A machine-learned model estimated all of the following values to approximate the stated functional; they are not calculations or measurements. Some random noise has been added.

The value we adopt for the ML-predicted hybrid DFT (HSE06) pair dissociation energy (energy needed to split the neutral pair into isolated neutral defects) of the nearest-neighbour pair of the vanadium-on-Mo substitution and sulfur on the Se sublattice in MoSe<sub>2</sub> monolayer is about 0.68 eV.
At the ML-predicted DFT (r2SCAN) level, the segregation energy (minimum dopant energy over interface sites minus its energy within the semiconductor) for a substitutional arsenic atom at the interface that Ge(100) forms with Pt<sub>2</sub>Ge (remark: an idealized interface) is -0.76 eV.
Estimated work of adhesion (energy per area to part the interface into relaxed surfaces, leaving the impurity where the energy is lower) for an overlayer of Sb(0001) on La<sub>2</sub>SiO<sub>5</sub>(100) with a sheet density of 7.6e14 carbon atoms per cm² at the buried interface (remark: not checked against measurements) (ML-predicted DFT (r2SCAN)): about 0.0 J m⁻².
This section concerns Zr on Ge's site next to interstitial Au in zinc-blende SiGe (F-43m, an ordered alloy), whose pairing energy (neutral defects, energy released on pairing) in ML-predicted hybrid DFT (HSE06) is 3.0 eV.
The pairing energy (energy released on pairing) for neutral pair from neutral constituents obtained with ML-predicted hybrid DFT (HSE06) for Zr-site Ag complexed with the Hf self-interstitial (Ag_Zr–Hf_i) in ordered Hf0.5Zr0.5O2 (Pc, no. 7, alloy with ordered site occupancy) is 7.4 eV.
Going by ML-predicted hybrid DFT (HSE06), the pair binding energy (neutral defects, energy cost of separating the pair) for a Sb–Zn defect pair (Sb_Te–Zn_i) in zincblende CdTe should be 1.99 eV.
What does ML-predicted hybrid DFT (HSE06) give for the pair binding energy for neutral pair from neutral constituents (positive if bound) of a complex of a Si-on-Zn substitution and a Sb-on-Se substitution in ZnSe? 3.14 eV.
Density functional theory with ML-predicted r2SCAN+rVV10 puts the relaxed work of adhesion for an overlayer of K(110) on TiSi(001) with 5.7 atoms of oxygen per square nanometre at the buried interface (remark: this method has passed no lab check, and failed one on pairs that react) at 1.45 J m⁻².
For the CuPd(110)/WO<sub>2</sub>(100) interface with 6.3e14 atoms/cm² of fluorine (remark: not checked against measurements), the separation energy per unit area (after relaxation, impurity kept on the side that minimizes the energy) expected from ML-predicted DFT (r2SCAN) is 0.2 J m⁻².
For the a-AlLaO<sub>3</sub>/Ge(100) interface with one gold atom in an interstitial position (remark: an idealized interface; a learned potential made the glass), ML-predicted DFT (r2SCAN) gives the dopant segregation energy (best interface site relative to the semiconductor interior, negative if the interface is preferred) as -1.6 eV.
